{"compound": "Ba2MnPdS4", "space_group": "C2221", "method": "ML-HSE06", "optical birefringence": 0.399}
{"compound": "Sc2SiO4(NO3)", "space_group": "P-1", "method": "ML-r²SCAN + spin-orbit coupling", "spin splitting of the conduction band [meV]": 0.0}
{"compound": "SrAlAs", "space_group": "C2/m", "method": "ML-r²SCAN+rVV10", "atomic volume [Å³ per atom]": 26.3}
{"compound": "Cr3NiP3", "space_group": "Cmcm", "method": "ML-r2SCAN", "density of electronic states at εF [per eV per atom]": 0.334}